Learned estimates of DFT results for materials that may not exist (not simulated directly)

ML-r²SCAN+rVV10 predicts that amorphous S27Ag73 (remark: a learned potential made the glass) has a formation energy per atom of 0.02 eV atom⁻¹.